C1 Nd1 Ni3 (Pm-3m) was studied in ML-DFT (r2SCAN), where its imaginary dielectric function ε$_2$ (interband only) at 1.25 eV equals 15.3.

Within ML-DFT (r2SCAN), Sr$_3$AlPt$_2$Rh$_8$Au$_6$ (P$\bar{3}$m1) is found to have a −ε$_1$/ε$_2$ at 633 nm of 0.29.

Sn(CO$_3$)$_2$ (P2$_1$/c) was studied in ML-DFT (r2SCAN), where its polaron effective mass m$_p$* (holes) equals 11.6 mₑ.

TaNdP (Pnma) was studied in ML-DFT (r2SCAN), where its imaginary dielectric function ε$_2$ (interband only) at 1.25 eV equals 22.9.

CuS$_2$(110) on top of Zr$_3$Al$_3$C$_5$(0001) was studied in ML-r2SCAN+rVV10, where its minimum atom–atom distance between film and substrate equals 2.18 angstrom.

PtTi$_4$Te$_8$ (P$\bar{3}$m1) was studied in ML-DFT (r2SCAN), where its predicted electronic band gap E$_g$ with SOC included equals 0.00 eV.

Dy$_3$Bi$_5$O$_{12}$ (Ia$\bar{3}$d) was studied in ML-r2SCAN shifted to the HSE06 gap, where its direct absorption coefficient at 589 nm equals 0.0 per μm.

Within ML-DFT (r2SCAN), HfNiSi$_2$ (I4mm) is found to have a ⟨ε$_2$^inter⟩ (800–2500 nm) of 39.1.

Within ML-DFT (r2SCAN), TiCoNi$_2$Pt$_2$Al$_2$ (P$\bar{4}$m2) is found to have an E$_{coh}$ (SOC) of 5.19 eV/atom.

Within ML-DFT (r2SCAN), Sr$_4$InPd$_3$ (Pmm2) is found to have a Pugh's ratio B/G of 2.23.

LiS$_3$ (P2$_1$/c) was studied in ML-r2SCAN shifted to the HSE06 gap, where its absorption threshold for vertical transitions at α = 1 μm⁻¹ equals 2.29 eV.

MnPbO$_4$ (I$\bar{4}$m2) (300 K) was studied in ML-r2SCAN+U, where its anharmonic phonon line width in % of frequency (heat-capacity-weighted average) equals 3.13.

Within ML-DFT (r2SCAN), Ba$_6$Sr$_9$Hf$_{12}$IrO$_{41}$ (Pm) is found to have a hydrostatic piezoelectric strain coefficient (magnitude) of 0.76 pC/N.

Within ML-r2SCAN+rVV10 and r2SCAN, Ba2ZnSb2 (Cmc21) is found to have an effective LO phonon energy ħω_LO of 16.2 meV.

Within ML-DFT (r2SCAN), Ta$_6$MnSi$_3$Ni$_2$Ge$_3$ (C2/m) is found to have a C$_{33}$ of 327 GPa.

Within ML-DFT (r2SCAN), TlNiPuS3 (Cmcm) is found to have a D(E$_F$) of 0.320 per eV per atom.

LiTl$_2$AgSe$_4$ (I$\bar{4}$) was studied in ML-r2SCAN+rVV10 shifted to the HSE06 gap, where its refractive index at 589 nm (E ⊥ c) equals 3.31.

Within ML-r2SCAN+U, CrTi(LuO$_4$)$_2$ (P1) is found to have a first-order pressure coefficient of the electronic gap of -21 meV/GPa.

Ca2Sc3Ga2IrPd (C2) was studied in ML-DFT (r2SCAN), where its C$_{33}$ equals 109 GPa.

C16H22N2O20Ni4Zn3 (P-1) was studied in ML-DFT (r2SCAN), where its r²SCAN energy gap without spin-orbit interaction equals 2.50 eV.

VMn$_2$Zn (Fm$\bar{3}$m) was studied in ML-DFT (r2SCAN), where its maximum spin moment within an atomic sphere equals 3.31 μ_B.

Within ML-r2SCAN+rVV10, C$_{12}$H$_{13}$CuNO$_3$ (P$\bar{1}$) is found to have a magnetic moment of 0.002 μ_B/atom.

Within ML-DFT (r2SCAN), Hf$_4$Zr$_3$Ti$_6$Mn$_{15}$V$_2$ (R3m) is found to have a volume-specific absorption cross-section σ$_{abs}$/V of a small sphere in H₂O (400–700 nm) of 12.6 μm²/μm³.

Within ML-DFT (r2SCAN), Pd7Mo (P3m1) is found to have a predicted electronic band gap E$_g$ with SOC included of 0.00 eV.